According to ML-r²SCAN, tetragonal VTi4C4 (P-421m, #113) has an average linear thermal expansion coefficient at room temperature of 5.7 ppm/°C.
At the ML-r2SCAN, quasi-harmonic to first order level, Hf3Fe4Co4Ge4B3 (P63/mmc) shows a r²SCAN orientation-averaged coefficient of linear thermal expansion at room temperature of 9.1 ppm/°C.
According to ML-r2SCAN, quasi-harmonic to first order, Hf4Sn2ON (P-3m1) has a r²SCAN orientation-averaged coefficient of linear thermal expansion at room temperature of 9.6 ppm/°C.
At the ML-r2SCAN, quasi-harmonic to first order level, orthorhombic Co4Zr3Ge4 (Immm, #71) shows a r²SCAN orientation-averaged coefficient of linear thermal expansion at room temperature of 9.7 ppm/°C.
At the ML-r2SCAN, quasi-harmonic to first order level, CaAlGe3 (R32) shows a r²SCAN orientation-averaged coefficient of linear thermal expansion at room temperature of 13.2 ppm/°C.
According to ML-r2SCAN, quasi-harmonic to first order, cubic Al6Sr4O13 (I-43m, #217) has a r²SCAN orientation-averaged coefficient of linear thermal expansion at room temperature of 1.6 ppm/°C.
At the ML-r2SCAN, quasi-harmonic to first order level, hexagonal Ga3Cd2V3 (P63/mcm, #193) shows a r²SCAN orientation-averaged coefficient of linear thermal expansion at room temperature of 15.0 ppm/°C.
At the ML-r2SCAN, quasi-harmonic to first order level, Sc2SiTe5 (P1) shows a r²SCAN orientation-averaged coefficient of linear thermal expansion at room temperature of 13.8 ppm/°C.
At the ML-r2SCAN, quasi-harmonic to first order level, trigonal SiNiTcGe2 (P-3m1, #164) shows a r²SCAN orientation-averaged coefficient of linear thermal expansion at room temperature of 10.0 ppm/°C.
According to ML-r²SCAN, rhombohedral YLa3B4O12 (R32, #155) has an average linear thermal expansion coefficient at room temperature of 5.6 ppm/°C.
At the ML-r²SCAN level, cubic Fe3Ir (Pm-3m, #221) shows an average linear thermal expansion coefficient at room temperature of 9.4 ppm/°C.
At the ML-r²SCAN level, tetragonal LaC4 (P4/mbm, #127) shows an average linear thermal expansion coefficient at room temperature of 8.6 ppm/°C.
At the ML-r2SCAN, quasi-harmonic to first order level, orthorhombic Au2PtO5 (Cmmm, #65) shows a r²SCAN orientation-averaged coefficient of linear thermal expansion at room temperature of 5.1 ppm/°C.
According to ML-r²SCAN, SO3 (R-3c) has an average linear thermal expansion coefficient at room temperature of 12.5 ppm/°C.
At the ML-r2SCAN+rVV10, quasi-harmonic to first order level, monoclinic CrO2Br2 (P2/m, #10) shows a r²SCAN orientation-averaged coefficient of linear thermal expansion at room temperature of 26.0 ppm/°C.
At the ML-r²SCAN level, monoclinic La2O3 (C2/m, #12) shows an average linear thermal expansion coefficient at room temperature of 9.9 ppm/°C.